| Compound | Symmetry | Case | Theory | Remark | Result |
|---|---|---|---|---|---|
| Ba₀.₅Sr₀.₅ZrO₃/Sr₀.₅Pb₀.₅SnO₃ interface, pseudomorphic on Ba₀.₅Sr₀.₅HfO₃(001) | - | - | an ML model of a dielectric-dependent hybrid+SOC | this method failed a lab check | valence band offset ΔEv (positive if lower in the second layer) -0.75 eV |
| AgLiSb₂Se₄ | #2 | - | ML-HSE06 | - | estimated band gap Eg 1.33 eV |
| Fe₂Si₃O₈ | #12 | - | ML-HSE06 | - | estimated band gap Eg 3.69 eV |
| Ba7SnNb16O48 | Fmm2 | - | ML-r²SCAN, without spin-orbit coupling, averaged at 300 K, over all directions | - | ⟨mh*⟩ 6.0 m0 |
| NbGaO₄ | #141 | (112) slab, from the bulk band edges | ML-HSE06 | - | ionisation energy 8.71 eV |
| Ag(110) deposited on CrSb(0001) | - | - | ML-r²SCAN+rVV10 | this method failed a lab check | work of separation W_sep 2.14 J m⁻² |
| InTa₇O₁₉ | #188 | Naᵢ center | an ML model of the study of a defect (r²SCAN, against HSE06's band edges, with one trapped carrier's self-interaction removed) | further charges may be stable | E_f(defect) at EF = (EV + EC)/2 for the most favorable chemical potentials -1.07 eV |
| PdSb₂O₆ | #162 | - | ML-HSE06 | - | high-frequency dielectric constant 4.34 |
| TiV₄O₁₂ | #148 | - | ML-r²SCAN+U+rVV10 | - | hole effective mass 5.7 m0 |
| amorphous germanium-tellurium-sulfur (19 at.% Ge, 6 at.% Te and 75 at.% S) | - | - | ML-r²SCAN with HSE06's shift | a learned potential made the glass; this method failed a lab check | estimated E_Tauc 2.03 eV |
| amorphous Si₃₁.₇Al₃.₁O₅₉.₃N₅.₉ | - | - | ML-r²SCAN | a learned potential made the glass | formation energy -2.72 eV/atom |
| MgCuZn | P-4m2 | - | ML-r²SCAN | - | plasma frequency 6.75 eV |